Source of all values: a machine-learned model estimating the named method's output, not calculations or measurements. Some random noise has been added.

The ML-predicted r²SCAN result for the relaxed separation work of Au(001) in contact with TaB(101) across an interface containing an amount of oxygen equivalent to 0.22 ML (remark: not checked against measurements) is 1.8 J/m^2.
For the interfacial work of separation (both surfaces relaxed, impurity retained by the one that binds it more strongly) for an interface holding 6.0 chlorine atoms per square nanometre between Re(0001) and ZnO(101̄0) (remark: this method failed a lab check: a work of adhesion's change between two substrates), the ML-predicted r2SCAN+rVV10 value is 0.4 J/m^2.
The relaxed separation work (lower of the values for leaving the impurity on the film or on the substrate) that ML-predicted r2SCAN+rVV10 assigns to an overlayer of Ni(001) on MgTiO₃(101̄4) with sulfur at a dose of 1.1e15 cm^-2 at the buried interface (remark: this method failed a lab check: a work of adhesion's change between two substrates) is about 0.46 J/m^2.
At the ML-predicted r²SCAN level, the work of adhesion (energy per area to part the interface into relaxed surfaces, leaving the impurity where the energy is lower) for the interface between In(101) and Sr-terminated SrVO₃(001) containing titanium impurities at 2.7e14 cm⁻² (remark: not checked against measurements) is 0.9 J/m^2.
Applied to a film of CuAu(101) on NaF(001) with a sheet density of 7.2e14 oxygen atoms per cm² at the interface (remark: this method failed a lab check: a work of adhesion's change between two substrates), ML-predicted r2SCAN+rVV10 gives the work of adhesion (energy per area to part the interface into relaxed surfaces, leaving the impurity where the energy is lower) as 0.4 J/m^2.
Property: work of separation (relaxed, with the impurity staying on whichever surface gives the lower energy); system: LaScO₃(100) covered first with hydrogen at 8.0 atoms per nm² and then with Co(0001) (remark: this method failed a lab check: a work of adhesion's change between two substrates); ML-predicted r2SCAN+rVV10 value: 1.1 J/m^2.
In the case of TaB(111) covered first with 8.2 atoms/nm² of chlorine and then with Ru(0001) (remark: this method has passed no lab check, and failed one on pairs that react), the relaxed separation work from ML-predicted r2SCAN+rVV10 is 0.80 J/m^2.
Within the ML-predicted r²SCAN approximation, the film-substrate work of separation (including relaxation, with the impurity remaining on the surface where it is more stable) for the RuAl(110)-on-YOF(0001) interface carrying 1.3e15 chromium atoms per square centimetre (remark: not checked against measurements) takes the value about 0.9 J/m^2.
